Estimates, from a fitted model

ML-estimated thermal conductivity [W/mK]
C$_{39.4}$Rh$_{0.6}$H$_{42}$ | 4.50
La$_4$Ga$_3$Ag$_3$Se$_6$S$_6$ | 0.81
Cd$_{0.97}$Cu$_{0.03}$S | 7.4
NaTl$_2$Cu$_7$S$_5$ | 0.493
Sc$_2$Pb$_2$O$_7$ | 2.25
Rb$_2$HgCl$_4$ | 0.62
ZnCr$_3$GeSb$_2$P$_6$ | 2.73
Ni$_{21}$Al$_6$Sb$_2$ | 14.8
K3SbO4 | 2.31
Y$_{1.98}$Ni$_{0.02}$S$_3$ | 2.45
EuSe$_3$ | 2.49
ordered AgBr$_{0.25}$Cl$_{0.75}$ | 0.64
CsAg$_9$Se$_5$ | 0.204
BaZnSeO | 2.01
ordered Si$_{0.5}$Sn$_{0.5}$O$_2$ | 19.6
AgISeO | 0.56
Mn6MgIn3.6Sn2.4 | 6.1
CrO | 15.2
Ge$_{0.95}$Si$_{0.05}$Te | 1.54
Pnma Sn$_{0.1}$Pb$_{0.9}$S | 0.82
Mn3FeCu2PbO8 | 2.45
Al0.67B0.33N | 21.6
Tl$_3$AgTe$_{0.5}$Se$_{1.5}$ | 0.283
LiEr$_3$Ag$_4$Te$_7$ | 0.67
BiAg$_9$Te$_6$ | 0.228
Eu$_{1.98}$Zn$_{0.02}$O$_3$ | 3.81
Sm$_8$Hf$_6$Rh$_2$O$_{27}$ | 1.64
Al0.82In0.18As | 12.8
GdAs$_{0.9}$P$_{0.1}$ | 3.44
R$\bar{3}$c Cs$_4$SnCl$_6$ | 0.324
Ba$_{0.33}$Ca$_{0.67}$F$_2$ | 3.15
Mg$_5$MnO$_4$ | 14.4